Calculated results with some random noise added

approximate HSE06 gives Se on Si's site next to interstitial Cl in diamond cubic Si [Fd-3m] a binding energy of the complex for Fermi level at the valence band maximum (> 0 is attractive) of 0.23 eV. approximate HSE06 gives Hf-site Ca neighboring interstitial H in baddeleyite-type HfO2 (remark: the host may rearrange around Ca_Hf–H_i(+2); the host may rearrange around Ca_Hf–H_i(+1)) a (+1/+2) defect level above the top of the valence band of -0.32 eV. approximate HSE06 predicts that Ga on Zr's site next to Ta on Zr's site in monoclinic ZrO2 [P21/c] (remark: the host may rearrange around Ga_Zr–Ta_Zr(+2); the host may rearrange around Ga_Zr(+1)) has a binding energy of the complex for Ga_Zr^+1 + Ta_Zr^+1 ⇌ (Ga_Zr–Ta_Zr)^+2 (> 0 is attractive) of -0.31 eV. approximate HSE06 predicts that diffusion of the B_Si-Va_Si complex in 3C-SiC (q=0, unpaired electrons: 1) has a ΔEm for 3D migration of 7.43 eV.